Predictions of a model fitted to DFT for real and hypothetical materials (not calculations)

ML-DFT-r2SCAN run on W3Sc/hafnium oxide, with 4.5 interfacial O atoms per nm² (remark: a learned potential made the glass) finished: unrelaxed work of separation = 3.75 J/m²
ML-DFT-r2SCAN run on MgW/hafnium oxide (remark: a learned potential made the glass) finished: unrelaxed work of separation = 2.02 J/m²